tetragonal MgPd5Al (P4/mmm) by ML-r²SCAN => ε_2 at 633 nm 18.8
tetragonal AlGaP2Pt (P4/nmm) by ML-r²SCAN => 450 nm reflectance 47.4 %
SrPd3Au9 (C2/m) by ML-r²SCAN => abs. cross section per particle volume (small sphere in water, 400–700 nm) 20.6 μm²/μm³
TiV7O12 (P1) by ML-r2SCAN+U and HSE06 => highest thickness coupling coefficient k_t² 2.42 %
orthorhombic Bi3LaSe6 (Cccm) by ML-r2SCAN+rVV10 => average phonon wavenumber 104 1/cm
hexagonal Sr3CuAl3Ge2 (P-62m) by ML-r²SCAN => theoretical density 4.40 g/cc
orthorhombic BaIn2Se2S2 (Cccm) by ML-r2SCAN+rVV10 => hole mass parallel to the c-axis 1.28 m_0
orthorhombic Sr7Co3 (Pnma) by ML-r²SCAN => unscreened Drude plasma energy 1.29 eV
triclinic C12H12Cl4P2Am (P-1) by ML-r2SCAN with spin–orbit coupling => energy separation of the spin-split conduction bands 0.0 meV
orthorhombic La4Zn6AgRu3Au6 (Cmmm), neutral vacancy on the Ru sublattice (V_Ru), ruthenium chemical potential at its upper limit by ML-r²SCAN => ΔE_f without atomic relaxation 0.76 eV
orthorhombic Sn2Hg (Pnma) by ML-r²SCAN => largest principal plasma frequency 6.20 eV
tetragonal NiCoAl2 (P4/mmm) by ML-r²SCAN => VLT (10 nm film) 42.0 %
monoclinic Tl3PdF7 (Cm) by ML-r2SCAN with spin–orbit coupling => r2SCAN E_g w/ SOC 1.56 eV
orthorhombic LuYbO3 (Cmcm), temp. 300 K by ML-r²SCAN => frequency below which phonons contribute 50% of κ_L 56.8 1/cm
rhombohedral YRh4Ga3 (R-3m) by ML-r²SCAN => ε″ (interband, 1.25 eV) 24.4
La2ScGaO6 (P21/c) by ML-r2SCAN shifted to the HSE06 gap => direct-transition absorption onset at α = 10 × 10⁴ cm⁻¹ 6.54 eV